Estimates, from a fitted model

For each compound: ML-estimated thermal conductivity [W/(m K)]; ML-estimated hardness [GPa]; ML-estimated melting temperature [K]; ML-estimated volume per atom V₀ [Å³]
Li₂TiSeO₆ [R3, rhombohedral]: 2.95 4.5 1145 10.26
Li0.86Ag0.14InSe2: 2.18 1.8 1129 25.1
CaH4SeO6: 1.37 1.6 712 10.94
Zn2O: 8.3 2.8 1158 14.00
Sr₀.₅₂Mn₀.₄₈F₂ [Fm3̄m, cubic]: 1.95 2.0 1284 14.88
I₀.₀₅La₀.₉₅Ni₂: 13.5 4.4 1333 16.91
Cs₃PbCl₅: 0.353 0.44 870 37.8
Tl3RuO3: 1.11 2.1 865 19.63
Ca4NdGa3O10: 2.25 7.4 1882 13.86
Ta₁₅Tl₂Se₁₉: 1.39 3.8 1788 21.2
CrOF: 8.3 10 1841 10.75
Cd₃.₈Hg₀.₂Hf₃Se₁₀: 0.90 1.9 1335 25.5
Mg2Se3Tl2: 0.77 0.9 1066 26.9
Li₂Al₂SiS₆: 2.65 3.4 1226 20.4
Te₀.₉₈Rb₀.₀₂I₄: 0.496 0.63 497 42.8
Al₃Ir₇: 13.6 8 1988 13.95
CoNbS: 4.76 7.9 1669 13.98
Ba3B10Cl2O17: 2.37 4.7 1316 12.79
Sr₂Nd₂Ti₂Cu₂O₁₁: 2.99 7.7 1892 12.18
CsLiAs2S4: 0.99 0.9 710 26.4
Cs2Ti2P3N3O8: 2.31 7.3 1355 14.81
Mg₂Ge₀.₁₃Si₀.₈₇: 4.46 5.3 1328 21.4
NiCo(CO3)2: 5.01 4.7 1295 9.29
BP0.8As0.2: 164 26 2268 12.04